Estimated by a model fitted to DFT

| compound | functional | remark | work of separation [J/m²] |
|---|---|---|---|
| SrAgP(0001) with a RbCaF3(100) overlayer | surrogate r2SCAN+rVV10 | - | 0.99 |
| Pm-3m YbIn(110) on I41/amd TiO2(101) | surrogate r2SCAN+rVV10 | this method failed a lab check: work of separation | 1.77 |
| CuPd(110) on a Ga2O3(11−20) (corundum structure) substrate | surrogate r2SCAN+rVV10 | this method failed a lab check: a work of adhesion's change between two substrates | 1.38 |
| LaTaO4(100) with a LaGaO3(100) overlayer | surrogate r2SCAN+rVV10 | - | 1.58 |
| AlB2-type YSi2(10-11) with a WC(10-10) overlayer | surrogate r2SCAN+rVV10 | - | 2.73 |
| Cu(111) with a ScSb(100) overlayer | surrogate r2SCAN+rVV10 | - | 1.88 |
| Mo2GaC(10-10) with a TaB(010) overlayer | surrogate r2SCAN+rVV10 | - | 4.95 |
| PdTe2(0001) with a Cd(0001) overlayer | surrogate r2SCAN+rVV10 | - | 0.79 |
| P-6m2 MoP(10-11) on P63/mmc Dy(0001) | surrogate r2SCAN+rVV10 | - | 3.67 |
| Sr(111) on YOF(0001) (rhombohedral oxyfluoride structure) | surrogate r2SCAN+rVV10 | this method failed a lab check: a work of adhesion's change between two substrates | 0.53 |
| Ir(001) on a KBr(001) (rock salt structure) substrate | surrogate r2SCAN+rVV10 | this method failed a lab check: a work of adhesion's change between two substrates | 0.58 |
| CoSi(111) with a SrPd5(0001) overlayer | surrogate r2SCAN+rVV10 | - | 3.92 |
| Re(0001) with a W5Si3(110) overlayer | surrogate r2SCAN+rVV10 | - | 5.36 |
| hexagonal MoS2(0001) with a Ba2BiSbO6(0001) overlayer | surrogate r2SCAN+rVV10 | - | 0.32 |
| Ca3VN3(010) with a BaAgSb(0001) overlayer | surrogate r2SCAN+rVV10 | - | 0.91 |
| Pm-3m TbHg(100) on P63/mmc Sr(10-11) | surrogate r2SCAN+rVV10 | - | 1.43 |
| ThCl4(101) with a tetragonal PbTiO3(100) overlayer | surrogate r2SCAN+rVV10 | - | 0.55 |
| Pm-3m ErMg(100) on Fm-3m TiC(100) | surrogate r2SCAN+rVV10 | - | 2.56 |
| Ta(111) with a Ta2N(0001) overlayer | surrogate r2SCAN+rVV10 | - | 4.72 |
| CaMg2Bi2(0001) with a BaSiF6(11-20) overlayer | surrogate r2SCAN+rVV10 | - | 0.51 |
| Sr3As4(110) with a PrH2(110) overlayer | surrogate r2SCAN+rVV10 | this method failed a lab check: work of separation | 1.09 |
| RuAl2(111) with a KAuO2(001) overlayer | surrogate r2SCAN+rVV10 | - | 0.31 |
| SiTe2(0001) with a LaGa2(10-11) overlayer | surrogate r2SCAN+rVV10 | - | 1.27 |
| Ti(0001) with a LaCu2(10-11) overlayer | surrogate r2SCAN+rVV10 | - | 2.93 |
| Fm-3m SrO(100) on F-43m SiC(110) | surrogate r2SCAN+rVV10 | - | 1.21 |
| Pnma Ca2Ge(001) on R-3m KLaO2(10-14) | surrogate r2SCAN+rVV10 | - | 0.67 |
| InSb(100) with an Ag2GeS3(110) overlayer | surrogate r2SCAN+rVV10 | - | 0.96 |
| Pt2Si(112) with a PtSb(10-10) overlayer | surrogate r2SCAN+rVV10 | - | 1.99 |
| CuAu3(100) with an Y3Ge5(010) overlayer | surrogate r2SCAN+rVV10 | - | 2.38 |
| hexagonal GaN(11-20) with an Al6Ge5(10-11) overlayer | surrogate r2SCAN+rVV10 | - | 2.44 |
| P6/mmm YB2(10-11) on I4/mmm In(001) | surrogate r2SCAN+rVV10 | - | 1.84 |
| Ta5N6(0001) with a NdB6(111) overlayer | surrogate r2SCAN+rVV10 | - | 2.16 |